Machine-learning estimates, not calculations

Calculations on P replacing a B atom beside Lu in place of one B atom in hexagonal BN with ML-estimated HSE06 (remark: shallow levels aren't counted) yield a position of the +1/0 level above the VBM of 3.05 eV. With ML-estimated HSE06, we obtain for the Sn_Al substitutional defect paired with one Ti atom in place of a host Al atom at nearest-neighbour distance in wurtzite AlN in P63mc (remark: shallow levels aren't counted) a -1/-2 ionization level above the VBM of 5.42 eV. With surrogate HSE06, we obtain for a complex of Hf on the Ga sublattice and Nb substituting for Ga at nearest-neighbour separation in wurtzite GaN (remark: shallow levels aren't counted) a ε(+1/0) − E_V of 3.19 eV. Calculations on an extra, interstitial O atom beside P substituting for O in cubic Sc2O3 in Ia-3 with surrogate HSE06 (remark: shallow levels aren't counted) yield a thermodynamic +1/-1 level above the valence band of 3.42 eV. Calculations on Ba on Hf's site next to interstitial Cr in monoclinic HfO2 with ML-HSE06 (remark: shallow levels aren't counted) yield a ε(0/-1) referenced to the valence band edge of 3.35 eV. Calculations on P occupying one Ge site adjacent to an extra C atom between lattice sites in zinc-blende SiGe (an ordered alloy) with surrogate HSE06 (remark: shallow levels aren't counted) yield a transition level above valence band (0/-1) of 0.57 eV. With ML-predicted HSE06, we obtain for a nearest-neighbor pair of a K atom occupying a W site and As substituting for Se in 2H-WSe2 (remark: shallow levels aren't counted) a position of the -1/-2 level above the VBM of 0.87 eV. With surrogate HSE06, we obtain for a Na interstitial beside interstitial H in sapphire (Al2O3) (remark: shallow levels aren't counted) a +2/0 thermodynamic level (from VBM) of 4.94 eV.